formula, symmetry, method, static k value
Na2ZnSnS4, C2, ML-r2SCAN+rVV10, 9.1
Y4SbO4I, "C2/m, monoclinic", ML-PBEsol+U, 21.2
scandium niobium oxide (ScNbO4), "Cmcm, orthorhombic", ML-r2SCANh, 14.0
bismuth titanium oxide (Bi4Ti3O12), "I-43d, cubic", ML-r²SCAN, 19.8
Nd2Cd6S9, P-31m, ML-r²SCAN, 23.0
Sr5SiSnBi2O6, "P21/c, monoclinic", ML-r²SCAN, 15.5
yttrium ruthenium oxide (Y2Ru2O7), "Fd-3m, cubic", ML-PBEsol+U, 19.2
lanthanum molybdenum oxide (La2Mo2O7), "C2/m, monoclinic", "ML-r2SCAN+U, with HSE06's ε∞", 20.9
HoLu2Ta2VO12, "C2/c, monoclinic", ML-r2SCAN+U and HSE06, 19.6
Pb4Hf3GeO12, "P21/c, monoclinic", ML-r²SCAN, 68
SrS2O7, "Pa-3, cubic", ML-r²SCAN, 4.84
KAgNb4P2S20, P1, ML-HSEsol, 7.8
Zn2SnGeAs4, I-42m, ML-r²SCAN, 16.4
Ge2Ru2Sb4O13, "Pba2, orthorhombic", ML-HSE, 14.2
strontium manganese phosphide (SrMn2P2), "I4/mmm, tetragonal", ML-r2SCAN and HSE06, 21.7
C7H7NO6Zn, "C2/c, monoclinic", ML-r2SCAN and r2SCAN+rVV10, 4.88
Ag6TaNbSe8, P-4m2, ML-r2SCAN and r2SCAN+rVV10, 5.55
Sr3AsN, Pm-3m, ML-r2SCAN and r2SCAN+rVV10, 48.8
MgZn7O8, Cm, ML-r2SCAN+U and HSE06, 7.9
aluminum vanadium oxide (AlVO4), "P21, monoclinic", ML-r²SCAN, 4.94
Na2Cu(CO3)2, "P21/c, monoclinic", ML-r2SCAN and HSE06, 5.62
Ga-1212 (Sr2YCu2GaO7), -, ML-r2SCAN and HSE06, 13.4
cesium platinum hydride (Cs3PtH5), "P4/mbm, tetragonal", ML-r²SCAN, 9.5
C6H7N3, "P21/c, monoclinic", ML-r²SCAN, 3.84
magnesium beryllium phosphide (MgBe2P2), "P-3m1, trigonal", ML-r2SCANh, 15.4
calcium hafnium oxide (CaHf2O4), "P21/c, monoclinic", ML-r2SCAN+U and HSE06, 19.8
RuC4O4F6, "P-1, triclinic", ML-r2SCAN0, 3.62
Tl3TaSe2S2, "Fmm2, orthorhombic", ML-r2SCAN and r2SCAN+rVV10, 17.3
thallium copper tantalum sulfide (TlCu2TaS4), "Ama2, orthorhombic", ML-r2SCAN and r2SCAN+rVV10, 11.8
Sr2ZrSiO6, P21/m, ML-r²SCAN, 23.6
zinc iron niobium oxide (Zn2FeNbO6), "R3, rhombohedral", ML-r2SCAN+U and HSE06, 32.7
potassium holmium erbium chloride (K4HoErCl10), "P-62m, hexagonal", ML-r2SCAN0, 6.48